Neither calculated nor measured, every value below is a machine-learned model's estimate of what the named method would find. Some random noise has been added.

The ML-r2SCAN+rVV10 value of the relaxed work of separation for tungsten carbide-type TaN(10-10) covered first with N at a coverage of 1.06 ML and then with In(101) (remark: this method has passed no lab check, and failed one on pairs that react) is 1.03 J/m².
At the ML-r2SCAN level, the interfacial segregation energy for the W5Si3 (W5Si3 type)/Si(111) interface with the S interstitial (remark: an idealized interface) is -2.28 eV.
The defect-defect binding energy that ML-HSE06 assigns to a defect pair in bixbyite Y2O3 with the Fe interstitial next to an extra Pt atom between lattice sites (remark: all defects neutral) is 0.7 eV.
Our ML-HSE06 estimate of the neutral binding energy (referenced to the two isolated neutral defects, positive if pairing is favoured) for the Ta-on-Ge substitution with the Re-on-Si substitution as its nearest neighbour in SiGe, ordered as zinc blende (the real alloy is random) is 2.6 eV.
The ML-HSE06 functional places the binding energy (neutral pair relative to its separate neutral parts, positive if bound) for a complex of one W atom in place of a host Ga atom and the Sc-on-Ga substitution at nearest-neighbour separation in wurtzite GaN at 1.2 eV.
The short answer is that the ML-r2SCAN interfacial segregation energy for an interface between amorphous PrYO3 and Ge(001) containing the Nb_i defect (remark: an idealized interface; a learned potential made the glass) is -2.9 eV.
When the RuAl(110)/fluorite-type CaF2(110) interface after the addition of Al at a dose of 8.4e14 cm^-2 (remark: not checked against measurements) is treated with ML-r2SCAN, the relaxed work of adhesion is 0.7 J/m2.
[ML-HSE06] The binding energy (cost of moving the two defects far apart, all species neutral) for one Be atom in place of a host Zn atom immediately neighbouring substitutional Hf on the Zn site in ZnSe (F-43m) is 0.6 eV.
The entry for a pair of adjacent defects in Ge (Fd-3m) comprising Sb at a site normally held by Ge and substitutional Pt records the ML-HSE06 binding energy (neutral pair relative to its separate neutral parts, positive if bound) as about 1.11 eV.
Next is CuAu(101) on Ru-ended RuSi(111) (caesium chloride structure) with 1/4 ML of Si where the two meet (remark: this method has passed no lab check, and failed one on pairs that react), where ML-r2SCAN+rVV10 puts the relaxed separation work at 2.52 J/m2.
